Properties predicted by machine learning for materials that may not exist (not calculations)

1. Sn8Ga5Zn7Y2La6 (P2/m): ML-DFT (r2SCAN) λ_dip (reflectance) 508 nm
2. Ga6Ni12Ba (R-3m): ML-DFT (r2SCAN) ρλ 18.0 ×10⁻¹⁶ Ω m²
3. Ni5InAl2 (Cmmm): ML-DFT (r2SCAN) minimum unscreened ħω_p over polarizations 3.51 eV
4. LiLaH2P2O8 (P21212): ML-r²SCAN+U magnetic moment 0.000 μB per atom